Learned estimates of DFT results for possibly hypothetical materials.

ML-DFT (r2SCAN) run on (71-1) TlRh5S8 surface (C2/m) finished: E_vac − E_VBM = 5.14 eV
ML-r2SCAN+rVV10 run on (102) Ac8Pd9Se12 surface (I-42d) finished: E_vac − E_VBM = 4.01 eV